{"formula": "KCuCl₃ (potassium copper trichloride)", "sg": "C222₁, orthorhombic", "case": "(011) surface plane, from the bulk band edges", "xc": "ML-r2SCAN+rVV10", "E_vac − E_VBM [eV]": 6.75}
{"formula": "amorphous Zr–Si–Nb–O (17 at.% Zr, 8 at.% Si, 7.1 at.% Nb and 67.8 at.% O)", "xc": "ML-r2SCAN with HSE06's shift", "remark": "a learned potential made the glass; this method failed a lab check", "estimated Eg (Tauc) [eV]": 4.57}
{"formula": "HfCu₄Se₄", "sg": "I4̄2m, tetragonal", "case": "Se_Cu, optimal growth conditions for forming the defect", "xc": "ML-r2SCAN with HSE06 band edges", "remark": "further charges may be stable", "ΔHf (EF = E_VBM + Eg/2) [eV]": 1.77}
{"formula": "amorphous MgInSe (atomic ratio Mg:In:Se = 37:9:54)", "xc": "ML-r2SCAN+rVV10", "remark": "a learned potential made the glass", "Young modulus [GPa]": 43.0}